amorphous 26.1Al2O3–23.1Y2O3–28.4ZrO2–22.4HfO2 (mol%)
functional: ML-r2SCAN
remark: a learned potential made the glass
static relative permittivity: 16.6

amorphous La0.6Si0.32Sr0.08O1.08N0.36
functional: ML-r2SCAN
remark: a learned potential made the glass
static relative permittivity: 20.2

amorphous Si0.76Ca0.24O0.704N0.704
functional: ML-r2SCAN
remark: a learned potential made the glass
static relative permittivity: 8.8

amorphous La39Nb35Zr20Hf6 oxide
functional: ML-r2SCAN
remark: a learned potential made the glass
static relative permittivity: 23.1

amorphous Fe53Zr47 oxide
functional: ML-r2SCAN
remark: a learned potential made the glass
static relative permittivity: 20.0

amorphous 38.5HfO2–37.3SrO–13Al2O3–11.2Y2O3 (mol%)
functional: ML-r2SCAN
remark: a learned potential made the glass
static relative permittivity: 14.5

amorphous 65HfO2–30SiO2–5MgO (mol%)
functional: ML-r2SCAN
remark: a learned potential made the glass
static relative permittivity: 12.8

amorphous 53.2HfO2–15.6Ta2O5–25.4TiO2–5.8ZrO2 (mol%)
functional: ML-r2SCAN
remark: a learned potential made the glass
static relative permittivity: 20.7

amorphous 61.3SnO2–22.7In2O3–16MgO (mol%)
functional: ML-r2SCAN
remark: a learned potential made the glass
static relative permittivity: 14.9

amorphous 89.7SiO2–7.2TeO2–3.1B2O3 (mol%)
functional: ML-r2SCAN
remark: a learned potential made the glass
static relative permittivity: 4.12

amorphous Zr0.93Al0.07O0.962N0.669
functional: ML-r2SCAN
remark: a learned potential made the glass
static relative permittivity: 27.7

amorphous 56HfO2–37SrO–7TiO2 (mol%)
functional: ML-r2SCAN
remark: a learned potential made the glass
static relative permittivity: 15.9

amorphous Hf41Al38Nb21 oxide
functional: ML-r2SCAN
remark: a learned potential made the glass
static relative permittivity: 16.0

amorphous Al69Ta18Sc13 oxide
functional: ML-r2SCAN
remark: a learned potential made the glass
static relative permittivity: 11.9

amorphous As24Sb13Sn10Se53
functional: ML-r2SCAN
remark: a learned potential made the glass
static relative permittivity: 21.5

amorphous 40.8TiO2–19La2O3–17Al2O3–23.1SnO2 (mol%)
functional: ML-r2SCAN
remark: a learned potential made the glass
static relative permittivity: 18.7

amorphous 66SiO2–21SnO2–13GeO2 (mol%)
functional: ML-r2SCAN
remark: a learned potential made the glass
static relative permittivity: 5.48

amorphous Si53Zr13N17B17 (density 2.690 g/cm³)
functional: ML-r2SCAN
remark: a learned potential made the glass
static relative permittivity: 19.5

amorphous 33.3Al2O3–29.3Ta2O5–37.4GeO2 (mol%)
functional: ML-r2SCAN
remark: a learned potential made the glass
static relative permittivity: 10.7

amorphous Ni72N28 at 2.661 g/cm³
functional: ML-r2SCAN
remark: a learned potential made the glass
static relative permittivity: 16.7

amorphous 78.6Ta2O5–21.4GeO2 (mol%)
functional: ML-r2SCAN
remark: a learned potential made the glass
static relative permittivity: 17.2

amorphous 20Ta2O5–38.7SiO2–28WO3–13.3B2O3 (mol%)
functional: ML-r2SCAN
remark: a learned potential made the glass
static relative permittivity: 8.1

amorphous 57ZnO–34SnO2–9TeO2 (mol%)
functional: ML-r2SCAN
remark: a learned potential made the glass
static relative permittivity: 14.7

amorphous 63CaO–18.5In2O3–18.5Ga2O3 (mol%)
functional: ML-r2SCAN
remark: a learned potential made the glass
static relative permittivity: 13.5

amorphous As31Zn22Se41S6
functional: ML-r2SCAN
remark: a learned potential made the glass
static relative permittivity: 12.6

amorphous B0.79Si0.21O1.465N0.093
functional: ML-r2SCAN
remark: a learned potential made the glass
static relative permittivity: 3.64

amorphous 68.8SiO2–23.7MgO–7.5Y2O3 (mol%)
functional: ML-r2SCAN
remark: a learned potential made the glass
static relative permittivity: 6.94

amorphous Si0.98In0.02O0.796N0.796
functional: ML-r2SCAN
remark: a learned potential made the glass
static relative permittivity: 6.40

amorphous 78Bi2O3–16.5SrO–5.5B2O3 (mol%)
functional: ML-r2SCAN
remark: a learned potential made the glass
static relative permittivity: 23.0

amorphous Si59B32P9 oxide
functional: ML-r2SCAN
remark: a learned potential made the glass
static relative permittivity: 3.74

amorphous In32Ge29Ga22Sn17 oxide
functional: ML-r2SCAN
remark: a learned potential made the glass
static relative permittivity: 12.5

amorphous Ge19As15S58Se8
functional: ML-r2SCAN
remark: a learned potential made the glass
static relative permittivity: 6.80